Estimates from a network trained on simulations for materials that may not exist (not simulated directly):

| crystal | method | remark | work per unit area to separate the interface into two free surfaces [J m-2] |
|---|---|---|---|
| GaAs(110) covered by CsF(100) | ML-r²SCAN+rVV10 | this method failed a lab check | 0.2 |
| orthorhombic perovskite BaTiO3(100) covered by YIr2(100) | ML-r²SCAN+rVV10 | this method failed a lab check | 2.6 |
| TiIr3(100) covered by PbSe(100) | ML-r²SCAN+rVV10 | this method failed a lab check | 2.5 |
| F-43m CuI(110) on P-3c1 Mg4Ta2O9(0001) | ML-r²SCAN+rVV10 | this method failed a lab check | 0.3 |
| Bi2Sn2O7(110) covered by Gd3GaO6(110) | ML-r²SCAN+rVV10 | this method failed a lab check | 1.3 |
| AgAlO2(10-10) covered by YSb(100), fit 2 | ML-r²SCAN+rVV10 | this method failed a lab check | 0.9 |
| GaAs(100) covered by Al4CO4(010) | ML-r²SCAN+rVV10 | this method failed a lab check | 1.0 |
| TaB2(0001) covered by Cu(100) | ML-r²SCAN+rVV10 | this method failed a lab check | 4.3 |
| cubic HfO2(110) covered by MgO2H2(0001) | ML-r²SCAN+rVV10 | this method failed a lab check | 1.1 |
| Cu(111) covered by Cr(100) | ML-r²SCAN+rVV10 | this method failed a lab check | 2.9 |
| Fm-3m TaC(100) on F-43m CdS(110) | ML-r²SCAN+rVV10 | this method failed a lab check | 0.8 |
| P63/mmc LiO(0001) on P4/nmm SmSF(001) | ML-r²SCAN+rVV10 | this method failed a lab check | 0.4 |
| YF3(010) covered by Ca4P2O(110) | ML-r²SCAN+rVV10 | this method failed a lab check | 0.6 |
| CaAgAs(10-10) covered by ZrGe(010) | ML-r²SCAN+rVV10 | this method failed a lab check | 1.9 |
| Y2MoO6(100) covered by Nb3Si(100) | ML-r²SCAN+rVV10 | this method failed a lab check | 2.4 |
| P21/m TaSe3(10-1) on Fm-3m Pt(111) | ML-r²SCAN+rVV10 | this method failed a lab check | 1.3 |
| Fm-3m Mg2Sn(110) on I4/mmm Ba2HfS4(001) | ML-r²SCAN+rVV10 | this method failed a lab check | 0.6 |
| R32 Ni3S2(01-12) on P3m1 CuScS2(11-20) | ML-r²SCAN+rVV10 | this method failed a lab check | 1.2 |
| Ag2SiO3(011) covered by CrSi2(10-10) | ML-r²SCAN+rVV10 | this method failed a lab check | 2.8 |
| CuGaS2(101) covered by Be(10-11) | ML-r²SCAN+rVV10 | this method failed a lab check | 1.2 |
| Pnma BaI2(100) on F-43m BeSe(100) | ML-r²SCAN+rVV10 | this method failed a lab check | 0.4 |
| ZnPtF6(01-12) covered by MoP(10-10) | ML-r²SCAN+rVV10 | this method failed a lab check | 0.4 |
| Pt(100) covered by YNi2(111), fit 2 | ML-r²SCAN+rVV10 | this method failed a lab check | 5.0 |
| K2O(111) covered by PdAs2(100) | ML-r²SCAN+rVV10 | this method failed a lab check | 0.5 |
| NbB(001) covered by Ca2Ge(100) | ML-r²SCAN+rVV10 | this method failed a lab check | 2.2 |
| AlB2(0001) covered by Ga(001) | ML-r²SCAN+rVV10 | this method failed a lab check | 1.8 |
| Ge(111) covered by TiAl(101) | ML-r²SCAN+rVV10 | this method failed a lab check | 2.5 |
| R-3m Bi(0001) on I-4 ZnIn2Te4(100) | ML-r²SCAN+rVV10 | this method failed a lab check | 0.2 |
| Pnma SrZrO3(010) on F-43m BAs(110), fit 3 | ML-r²SCAN+rVV10 | this method failed a lab check | 0.9 |
| BaSnO3(110) covered by Al(110) | ML-r²SCAN+rVV10 | this method failed a lab check | 2.2 |
| Pm-3m TiIr3(110) on Im-3m Fe(100) | ML-r²SCAN+rVV10 | this method failed a lab check | 5.4 |
| BaO(100) covered by Ni3P(110) | ML-r²SCAN+rVV10 | this method failed a lab check | 1.1 |